Estimated by a model fitted to DFT

TaSb₂(001) deposited on WB₂(0001) by estimated r²SCAN+rVV10 => work of separation 4.49 J/m²
HoHg(100) deposited on Pd₄S(001) by estimated r²SCAN+rVV10 => work of separation 4.4 J/m²
PdSb₂(100) deposited on NaRhO₂(101̄4) by estimated r²SCAN+rVV10 (remark: this method failed a lab check: work of separation) => work of separation 1.07 J/m²
NbIr(101) deposited on Ag(110) by estimated r²SCAN+rVV10 => work of separation 2.53 J/m²
F-43m GaP(111)B on P-3m1 CaMg2As2(0001) by estimated r²SCAN+rVV10 => work of separation 1.39 J/m²
Ni₃P(110) deposited on LaCuOSe(100) by estimated r²SCAN+rVV10 (remark: this method failed a lab check: work of separation) => work of separation 1.16 J/m²
NbB₂(0001) deposited on NaInS₂(101̄4) by estimated r²SCAN+rVV10 (remark: this method failed a lab check: work of separation) => work of separation 2.46 J/m²
MnF₂(101) deposited on ZrSe₂(0001) by estimated r²SCAN+rVV10 => work of separation 0.26 J/m²